Neural-network predictions (not simulated directly)

| formula | theory | remark | unrelaxed W$_{sep}$ [J/m²] |
|---|---|---|---|
| amorphous ZrO$_2$–crystalline Zr$_3$CaN$_4$ interface | ML-r²SCAN | a learned potential made the glass | 2.45 |
| amorphous SiO$_2$–CdAu interface | ML-r²SCAN | a learned potential made the glass | 0.18 |
| crystalline W3TiC4 on amorphous Al2O3 | ML-r²SCAN | a learned potential made the glass | 1.07 |
| crystalline W3NiN4 on amorphous Al2O3 with 4.5 O/nm² between them | ML-r²SCAN | a learned potential made the glass | 3.20 |
| Mg3Mo on amorphous HfO2 | ML-r²SCAN | a learned potential made the glass | 1.92 |
| MoCa3 on amorphous HfO2 | ML-r²SCAN | a learned potential made the glass | 2.88 |
| Zn3Mg on amorphous Al2O3 | ML-r²SCAN | a learned potential made the glass | 1.35 |
| amorphous HfO$_2$–crystalline CuRh interface | ML-r²SCAN | a learned potential made the glass | 1.23 |
| amorphous ZrO$_2$–crystalline CrSr interface | ML-r²SCAN | a learned potential made the glass | 3.29 |
| amorphous SiO$_2$–ScW interface | ML-r²SCAN | a learned potential made the glass | 3.22 |
| amorphous ZrO$_2$–Sb$_3$Ir interface | ML-r²SCAN | a learned potential made the glass | 0.28 |
| BeRu on amorphous ZrO2 | ML-r²SCAN | a learned potential made the glass | 3.01 |
| largely disordered Al3Pb on amorphous ZrO2 | ML-r²SCAN | a learned potential made the glass | 1.67 |
| amorphous ZrO$_2$–Cr$_3$Tc interface | ML-r²SCAN | a learned potential made the glass | 3.17 |
| amorphous HfO$_2$–Rh$_3$Mo interface, interfacial oxygen 4.5 nm⁻² | ML-r²SCAN | a learned potential made the glass | 2.54 |
| amorphous Al$_2$O$_3$–PtY interface | ML-r²SCAN | a learned potential made the glass | 2.43 |